crystal, theory, remark, work of separation [J/m2]
Rh(001)/BeAl₂O₄(100) (olivine structure) stack, ML-r²SCAN+rVV10, this method failed a lab check, 1.99